A fitted model's guesses for real and hypothetical materials (not first-principles results):

[ML-r2SCAN meta-GGA] TiIr/AlSb(110): energy per unit interface area = 0.57 J/m^2
[ML-r2SCAN meta-GGA] MoSi2/H-terminated diamond(110): energy per unit interface area = 1.44 J/m^2
[ML-r2SCAN meta-GGA] NbRh/AlGaAs2(001): energy per unit interface area = 0.63 J/m^2
[ML-r2SCAN meta-GGA] YSe/4H-SiC(0001): energy per unit interface area = 1.56 J/m^2
[ML-r2SCAN meta-GGA] YB12/β-Ga2O3(001): energy per unit interface area = 0.13 J/m^2
[ML-r2SCAN meta-GGA] ZrZn/InGaP2(110): energy per unit interface area = -0.53 J/m^2
[ML-r2SCAN meta-GGA] Nb3Au on CdTe(001): energy per unit interface area = 0.80 J/m^2
[ML-r2SCAN meta-GGA] TaNi2/Ge(110): energy per unit interface area = 0.81 J/m^2
[ML-r2SCAN meta-GGA] TiAl/β-Ga2O3(100): energy per unit interface area = -2.93 J/m^2
[ML-r2SCAN meta-GGA] HfAl3/GaAs(100): energy per unit interface area = 0.90 J/m^2
[ML-r2SCAN meta-GGA] TiC/6H-SiC(0001): energy per unit interface area = 1.13 J/m^2
[ML-r2SCAN meta-GGA] Ta2AlC/Ge(111): energy per unit interface area = 0.64 J/m^2
[ML-r2SCAN meta-GGA] GdSi2/GaN(000-1): energy per unit interface area = 0.23 J/m^2
[ML-r2SCAN meta-GGA] TiPdGe/α-Ga2O3(11-20): energy per unit interface area = -2.25 J/m^2
[ML-r2SCAN meta-GGA] ScAs/3C-SiC(100): energy per unit interface area = 2.31 J/m^2
[ML-r2SCAN meta-GGA] ZrAs/Si(111): energy per unit interface area = 0.80 J/m^2
[ML-r2SCAN meta-GGA] Ag3Sb/β-Ga2O3(001): energy per unit interface area = 1.36 J/m^2
[ML-r2SCAN meta-GGA] ZrZn on InP(110): energy per unit interface area = -0.50 J/m^2
[ML-r2SCAN meta-GGA] PtSi/BP(001): energy per unit interface area = 0.87 J/m^2
[ML-r2SCAN meta-GGA] V/O-terminated diamond(100): energy per unit interface area = -5.25 J/m^2
[ML-r2SCAN meta-GGA] W2B/ZnTe(001): energy per unit interface area = 2.17 J/m^2
[ML-r2SCAN meta-GGA] LaC2/CdTe(110): energy per unit interface area = -0.65 J/m^2
[ML-r2SCAN meta-GGA] Hf on Cd2SeTe(001): energy per unit interface area = -0.34 J/m^2
[ML-r2SCAN meta-GGA] NiBi2 on Cd2SeTe(110): energy per unit interface area = 0.39 J/m^2
[ML-r2SCAN meta-GGA] La3Sn7/AlP(110): energy per unit interface area = 0.49 J/m^2
[ML-r2SCAN meta-GGA] Ca2N/InGaP2(110): energy per unit interface area = -0.53 J/m^2
[ML-r2SCAN meta-GGA] YGe/InAs(110): energy per unit interface area = -0.36 J/m^2
[ML-r2SCAN meta-GGA] LaGe on AlGaN2(000-1): energy per unit interface area = 1.00 J/m^2
[ML-r2SCAN meta-GGA] ErAs/Ga2AsSb(110): energy per unit interface area = 0.80 J/m^2
[ML-r2SCAN meta-GGA] LaPb3/GaN(10-10): energy per unit interface area = 0.60 J/m^2
[ML-r2SCAN meta-GGA] Ru2Si/InAlP2(110): energy per unit interface area = 0.71 J/m^2
[ML-r2SCAN meta-GGA] AgZn on AlP(001): energy per unit interface area = 0.91 J/m^2